Formula	Space group	System	Functional	Remark	Result
Sr7W4ZrF44	P1, no. 1	-	ML-HSE06	-	predicted band gap 3.73 eV
body-centered tetragonal indium	-	isolated W solute atom	ML-r2SCAN	-	heat of solution from its element 3.10 eV
WMo5Rh6	Cmmm, no. 65	-	ML-r2SCAN	-	predicted band gap 0.00 eV
MoAl	P4/mmm	(001) surface	ML-r2SCAN	-	work function 3.95 eV
Ca10Hf3Al3Sb4	Cmcm, no. 63	-	ML-r2SCAN	-	plasma frequency 1.35 eV
Zr2Zn16Ga	R3m, no. 160	-	ML-r2SCAN	-	formation energy -0.19 eV/atom
amorphous Ga–Zn–Sn–O (19.4 at.% Ga, 11.3 at.% Zn, 9.7 at.% Sn and 59.7 at.% O)	-	-	ML-r2SCAN	a learned potential made the glass	static dielectric constant 13.0
Ba2LuO5	P1	at 300 K	ML-r2SCAN	-	isotopically pure lattice thermal conductivity 1.77 W/(m K)